According to ML-DFT-r2SCAN, Tb(SO4)(OH) (P21/c) (at 300 K) has a lattice thermal conductivity without isotope scattering of 2.72 W/(m·K).
According to ML-r²SCAN+rVV10, RbTbTe3Zn (Cmcm, no. 63) (at T = 300 K) has a lattice thermal conductivity without isotope scattering of 1.07 W/(m·K).
According to ML-DFT-r2SCAN, Be6O14Ra2SeTe3Zn2 (P-1, no. 2) (at T = 300 K) has a lattice thermal conductivity without isotope scattering of 2.58 W/(m·K).
At the ML-r²SCAN+U level, Hf2O10PV3 (R-3m, no. 166) (at T = 300 K) shows a lattice thermal conductivity without isotope scattering of 5.2 W/(m·K).